Within ML-r²SCAN, tetragonal Zr2MgAl7 (space group P4mm, No. 99) is found to have a longitudinal sound speed of 7.04 km/s.